# Approximate values from a learned model for possibly hypothetical materials (not calculations)

With ML-r2SCAN with HSE06 band edges, we obtain for the Y_Sr defect in SrO (strontia) (No. 225) (remark: further charges may be stable) a (+1/0) CTL above the VBM of 4.83 eV.